# Surrogate-model predictions for known or invented materials

Compound  Theory  Remark  n-type SBH [eV]
tetragonal In(101) on monoclinic Cu₂GeSe₃(010)  ML-r2SCAN+rVV10 with HSE06 band edges  this method failed a lab check  0.04